Machine-learning estimates, not calculations

{"compound": "P21/c TaON(11-1) on I41/amd GdVO4(110)", "method": "ML-estimated r2SCAN+rVV10", "work of separation [J/m²]": 1.59}
{"compound": "CsCl-type HoHg(100) on δ-Ni2Si(100)", "method": "ML-estimated r2SCAN+rVV10", "work of separation [J/m²]": 3.99}
{"compound": "Pmmn Ag3Sn(001) on C2/c LaNbO4(010)", "method": "ML-estimated r2SCAN+rVV10", "remark": "this method failed a lab check: work of separation", "work of separation [J/m²]": 0.5}
{"compound": "I4/m Ti5Te4(110) on F-43m BeSe(100)", "method": "ML-estimated r2SCAN+rVV10", "remark": "this method failed a lab check: work of separation", "work of separation [J/m²]": 0.57}
{"compound": "L21 Co2MnAl(110) on ilmenite-type CaSnO3(10-14)", "method": "ML-estimated r2SCAN+rVV10", "remark": "this method failed a lab check: work of separation", "work of separation [J/m²]": 2.07}
{"compound": "fcc Pt(111) on fluorite-type HgF2(100)", "method": "ML-estimated r2SCAN+rVV10", "remark": "this method failed a lab check: work of separation", "work of separation [J/m²]": 1.48}
{"compound": "Os(0001)/BaF2(111) (fluorite type)", "method": "ML-estimated r2SCAN+rVV10", "remark": "this method failed a lab check: a work of adhesion's change between two substrates", "work of separation [J/m²]": 0.67}
{"compound": "cubic LaH2(111) on rhombohedral KYS2(0001)", "method": "ML-estimated r2SCAN+rVV10", "remark": "this method failed a lab check: work of separation", "work of separation [J/m²]": 0.23}